Estimated by a model fitted to DFT

Crystal; Theory; Remark; Work of separation [J m⁻²]
AgAlTe₂ (110) with a hexagonal BN (0001) overlayer; surrogate r²SCAN+rVV10; -; 0.22
NiF₂ (110) with a cubic La (110) overlayer; surrogate r²SCAN+rVV10; this method failed a lab check: work of separation; 1.11
orthorhombic BaTiO₃ (100) with a PtCoO₂ (0001) overlayer; surrogate r²SCAN+rVV10; this method failed a lab check: work of separation; 2.99
ThTe (111) with a hexagonal Co (101̄0) overlayer; surrogate r²SCAN+rVV10; -; 2.96
Zr₂N₂S (0001) with a BaHCl (001) overlayer; surrogate r²SCAN+rVV10; -; 0.38
P21/m Ta2Se3(10-1) on Cc Cu2GeSe3(010); surrogate r²SCAN+rVV10; this method failed a lab check: work of separation; 0.43
BiSe₂ (100) with a MgSiAs₂ (001) overlayer; surrogate r²SCAN+rVV10; -; 1.25
MoP (101̄0) with a Pt₃Ge₂ (101) overlayer; surrogate r²SCAN+rVV10; -; 2.09
P-6m2 NbN(10-10) on P63/mmc Tm(10-10); surrogate r²SCAN+rVV10; -; 3.54
Ti₂GaN (0001) with a HoTl (111) overlayer; surrogate r²SCAN+rVV10; -; 3.02
PbS (100) with a Ti₂N (110) overlayer; surrogate r²SCAN+rVV10; this method failed a lab check: work of separation; 3.49
Ta₅Si₃ (101) with a NbIr (101) overlayer; surrogate r²SCAN+rVV10; -; 4.75
RuSb₂ (110) with a ZnF₂ (110) overlayer; surrogate r²SCAN+rVV10; -; 0.5
P63/mmc Pt2Si3(0001) on Pm-3m ZrRu(100); surrogate r²SCAN+rVV10; -; 4.94
CuGaS₂ (110) with a Li (110) overlayer; surrogate r²SCAN+rVV10; this method failed a lab check: work of separation; 1.62
P63/mmc Ti(0001) on Fd-3m ZrMo2(110); surrogate r²SCAN+rVV10; -; 4.7